# Learned estimates of DFT results for real and hypothetical materials

Q: What does ML-HSE06 give for Ca$_{4}$Al$_{7}$Ga$_{3}$Ir$_{3}$O$_{28}$ (space group P-31c)?
A: The optical polarizability is 49.3 Å³ per formula unit.